According to ML-r2SCAN+rVV10, Sb31Se69 glass (at.%) (remark: a learned potential made the glass) has a density ρ of 5.08 g/cm^3.

At the ML-r2SCAN level, non-crystalline Zr72Ta19Mo9 (at.%) (remark: a learned potential made the glass) shows a density ρ of 8.32 g/cm^3.

According to ML-r2SCAN+rVV10, Ga26As47Se27 glass (at.%) (remark: a learned potential made the glass) has a density ρ of 4.85 g/cm^3.

At the ML-r2SCAN+rVV10 level, amorphous Ga60Sr40 oxide (remark: a learned potential made the glass) shows a density ρ of 4.78 g/cm^3.

According to ML-r2SCAN+rVV10, (SiO2)0.511(Ta2O5)0.111(ZrO2)0.211(TiO2)0.167 glass (remark: a learned potential made the glass) has a density ρ of 4.13 g/cm^3.

At the ML-r2SCAN+rVV10 level, amorphous H37Si30Hf18Y15 oxide (remark: a learned potential made the glass) shows a density ρ of 4.60 g/cm^3.

According to ML-r2SCAN, non-crystalline Ni40Au28B26P6 (at.%) (remark: a learned potential made the glass) has a density ρ of 11.47 g/cm^3.

At the ML-r2SCAN+rVV10 level, (La2O3)0.245(Sc2O3)0.154(TiO2)0.308(ZrO2)0.294 glass (remark: a learned potential made the glass) shows a density ρ of 5.21 g/cm^3.

At the ML-r2SCAN+rVV10 level, Al0.38Zr0.36Hf0.26O0.868N0.628 glass (remark: a learned potential made the glass) shows a density ρ of 6.08 g/cm^3.

At the ML-r2SCAN+rVV10 level, (In2O3)0.721(Ga2O3)0.081(SnO2)0.126(WO3)0.072 glass (remark: a learned potential made the glass) shows a density ρ of 6.79 g/cm^3.

At the ML-r2SCAN level, amorphous Co48Fe37P15 (remark: a learned potential made the glass) shows a density ρ of 7.84 g/cm^3.

According to ML-r2SCAN, non-crystalline Co86Hf4P10 (at.%) (remark: a learned potential made the glass) has a density ρ of 8.99 g/cm^3.

At the ML-r2SCAN+rVV10 level, amorphous Sb15Ta58Se27 (remark: a learned potential made the glass) shows a density ρ of 11.43 g/cm^3.

According to ML-r2SCAN+rVV10, (Ta2O5)0.307(ZrO2)0.392(HfO2)0.301 glass (remark: a learned potential made the glass) has a density ρ of 7.54 g/cm^3.

At the ML-r2SCAN+rVV10 level, amorphous Hf86Ge14 oxide (remark: a learned potential made the glass) shows a density ρ of 8.78 g/cm^3.

At the ML-r2SCAN+rVV10 level, Sb19Te52Se29 glass (at.%) (remark: a learned potential made the glass) shows a density ρ of 5.54 g/cm^3.

According to ML-r2SCAN+rVV10, Zr0.7Al0.24La0.06O0.636N0.809 glass (remark: a learned potential made the glass) has a density ρ of 5.17 g/cm^3.

At the ML-r2SCAN+rVV10 level, amorphous Ti43Al24Ta22Si11 oxide (remark: a learned potential made the glass) shows a density ρ of 4.64 g/cm^3.

According to ML-r2SCAN+rVV10, amorphous Zr49Cu28Al23 oxynitride with 16% N (remark: a learned potential made the glass) has a density ρ of 5.09 g/cm^3.

At the ML-r2SCAN level, Cu63Ti27N10 glass (at.%) (remark: a learned potential made the glass) shows a density ρ of 7.21 g/cm^3.

According to ML-r2SCAN+rVV10, amorphous Zr57Bi30Te13 oxide (remark: a learned potential made the glass) has a density ρ of 6.34 g/cm^3.

At the ML-r2SCAN+rVV10 level, Si0.79Ba0.13Sr0.08O1.069N0.48 glass (remark: a learned potential made the glass) shows a density ρ of 3.24 g/cm^3.

According to ML-r2SCAN+rVV10, (SiO2)0.704(TiO2)0.143(HfO2)0.133(Nb2O5)0.02 glass (remark: a learned potential made the glass) has a density ρ of 3.22 g/cm^3.

At the ML-r2SCAN level, non-crystalline Zr63Y7Si11B19 (at.%) (remark: a learned potential made the glass) shows a density ρ of 5.85 g/cm^3.